{"compound": "Al4La3SrO12(0001) surface", "space_group": "R-3m, rhombohedral", "method": "ML-r2SCAN", "surface energy [J/m²]": 1.60}
{"compound": "SnInSc2", "space_group": "P-62m, hexagonal", "method": "ML-r2SCAN", "shear modulus [GPa]": 38.2}
{"compound": "SrF2(111) (Fm-3m) on a BaTiO3(110) (P4mm) substrate", "method": "ML-r²SCAN+rVV10", "remark": "this method failed a lab check", "work of separation [J/m²]": 1.08}
{"compound": "I-42d CuAlS2(110) on P4/mmm MnIr(110)", "method": "ML-r²SCAN+rVV10", "remark": "this method failed a lab check", "work of separation [J/m²]": 2.17}
{"compound": "InCo6Ge6", "space_group": "P6/mmm", "system": "Co migration by the vacancy mechanism, path: the easiest", "method": "ML-r²SCAN on a learned potential's paths", "migration barrier [eV]": 1.61}
{"compound": "LaCu2 contact to 6H-SiC(0001)", "method": "ML-r2SCAN", "interface energy [J/m²]": 1.25}
{"compound": "interface of PbSnxTi1−xO3 (x = 0.5) with BaTiO3 grown on Ba0.5Ca0.5ZrO3(001)", "method": "an ML model of a dielectric-dependent hybrid + spin-orbit coupling", "remark": "this method failed a lab check", "hole barrier from the first layer into the second [eV]": 0.39}
{"compound": "Sn2PSe", "space_group": "R-3", "system": "(0001) surface", "method": "ML-r2SCAN", "work function [eV]": 4.43}
{"compound": "TaLaSeN2(130) surface", "space_group": "I212121, orthorhombic", "method": "ML-r²SCAN+rVV10", "ionization potential [eV]": 4.95}
{"compound": "WGe2 contact to ZnO(000-1)", "method": "ML-r2SCAN", "interface energy [J/m²]": 1.35}
{"compound": "Rh4AgBa2Ge3", "space_group": "P-4m2, tetragonal", "method": "ML-r2SCAN", "shear modulus [GPa]": 35.4}
{"compound": "InHf4Ge7", "space_group": "I-4m2, tetragonal", "method": "ML-r2SCAN", "resistivity at 300 K [μΩ cm]": 34.8}
{"compound": "MnCa2SbO6", "space_group": "Pca21, orthorhombic", "method": "ML-r²SCAN+U", "remark": "without LO-TO splitting", "highest zone-center phonon frequency [cm⁻¹]": 737}
{"compound": "Sr5Sb4O15", "space_group": "P-3c1, trigonal", "system": "paired Sb-on-Sr and Sr-on-Sb antisites, charge: 0", "method": "ML-r2SCAN", "energy to exchange two nearby atoms [eV]": 4.03}
{"compound": "NbRh on Si(001), with segregated C", "method": "ML-r²SCAN with HSE06 band edges", "remark": "this method failed a lab check", "electron barrier [eV]": 0.54}
{"compound": "bromine in nickel at 400 K", "method": "ML-r2SCAN", "free energy of segregation to grain boundaries [eV]": -1.31}
{"compound": "AlMgGeSe2", "space_group": "R3, rhombohedral", "system": "neutral Mg vacancy (V_Mg), Mg-rich", "method": "ML-r²SCAN+rVV10", "formation energy [eV]": 3.11}
{"compound": "glassy AlAsTeS (atomic ratio Al:As:Te:S = 8:42:9:41)", "method": "ML-r²SCAN+D3", "remark": "a learned potential made the glass", "formation energy [eV/atom]": -0.18}
{"compound": "glassy SbSe (atomic ratio Sb:Se = 45:55)", "method": "ML-r²SCAN+D3", "remark": "a learned potential made the glass", "predicted gap without tail states [eV]": 1.34}
{"compound": "In7ZrCa16K4N12", "space_group": "Amm2, orthorhombic", "method": "ML-PBEsol", "shear modulus [GPa]": 23.9}
{"compound": "GaNbSr2F6(100) surface", "space_group": "I4/m, tetragonal", "system": "from the bulk band edges", "method": "ML-r2SCAN", "ionization potential [eV]": 3.81}
{"compound": "Bi2Te3", "space_group": "R-3m", "system": "Pb on Bi's site", "method": "ML-HSE06", "remark": "further charges may be stable", "transition level above valence band (0/-1) [eV]": 0.00}
{"compound": "Ni3Sr2O5", "space_group": "Cmmm, orthorhombic", "method": "ML-r2SCAN", "shear modulus [GPa]": 70}
{"compound": "BaMo2O5(SeO3)2", "space_group": "Cmc21", "method": "ML-r2SCAN", "remark": "without LO-TO splitting", "highest zone-center phonon frequency [cm⁻¹]": 981}